| Compound | Theory | Remark | Work of separation per unit area [J/m^2] |
|---|---|---|---|
| NdBO$_{3}$(011) on top of CuGaO$_{2}$(01-12) | ML-r²SCAN+rVV10 | this method failed a lab check | 0.86 |
| Pnma Sr2Ge(001) on Pnma Ca2Ge(011) | ML-r²SCAN+rVV10 | this method failed a lab check | 1.20 |
| ScF$_{3}$(110) on top of SiC$_{2}$N$_{4}$(100) | ML-r²SCAN+rVV10 | this method failed a lab check | 1.16 |
| LaS(100) on top of Ba$_{2}$OTe(001) | ML-r²SCAN+rVV10 | this method failed a lab check | 0.49 |